ML estimates for known or invented materials (not first-principles results).

Crystal	Symmetry	Functional	Elastic stiffness constant C11 [GPa]
Ga2SiAgBO7	P-1	ML-r2SCAN meta-GGA	193
PbIn8Ti3Hf2O16	Pm-3m	ML-r2SCAN meta-GGA	186
Mg5Ba	P6/mmm	ML-r2SCAN meta-GGA	53
Zr3Cu4Ga4	Immm	ML-r2SCAN meta-GGA	224
WRhMnLa3O10	P31m	ML-r2SCAN+U+rVV10	240
Sn3Zn4MgBa2	P-4m2	ML-r2SCAN meta-GGA	83
Rh12ZnSi6	Im-3	ML-r2SCAN meta-GGA	326
Zn2Au3Ba	Cmcm	ML-r2SCAN meta-GGA	100
Ba8As5Te	I-4	ML-r2SCAN+rVV10	70
Mg4YSr3	P4/mmm	ML-r2SCAN meta-GGA	35
Sr3Cu7Pt4	C2/m	ML-r2SCAN meta-GGA	144
ZnNiIr2	C2	ML-r2SCAN meta-GGA	415
LaCsSiSe2S2	P212121	ML-r2SCAN+rVV10 and r2SCAN	47
Ba2GdLu2O6Br	P21/m	ML-r2SCAN meta-GGA	174
CdSnGeO5	C2/c	ML-r2SCAN meta-GGA	202
CdAg2GeTe3Se	P1	ML-r2SCAN+rVV10 and r2SCAN	60
Sr2CoNi3As4	P-4m2	ML-r2SCAN meta-GGA	169
RuV3Ta2	P63/mmc	ML-r2SCAN meta-GGA	358
Dy3Ho3B4Ir14	R-3m	ML-r2SCAN meta-GGA	386
Ag8Bi	I4/mmm	ML-r2SCAN meta-GGA	129
Mo3OF11	Pc	ML-r2SCAN+U+rVV10	49
Pd3Ba3N8	Immm	ML-r2SCAN meta-GGA	120
InTi2ScC	P4/mmm	ML-r2SCAN meta-GGA	293
TiMg4Zn7	Pm-3m	ML-r2SCAN meta-GGA	99
Y4CuTe2S	P2/m	ML-r2SCAN+rVV10	109
Ga6Ag2Cu	Immm	ML-r2SCAN meta-GGA	101
Al2CdO4	Fd-3m	ML-r2SCAN meta-GGA	247
IrRu2Ge4	R-3m	ML-r2SCAN meta-GGA	243
AuPtMg2	P4/mmm	ML-r2SCAN meta-GGA	148
Pt2NiSc2	Immm	ML-r2SCAN meta-GGA	219
Y10P2S7O	R3m	ML-r2SCAN+rVV10	168
Rh8Zn3Sc2Hf7	P4/mmm	ML-r2SCAN meta-GGA	240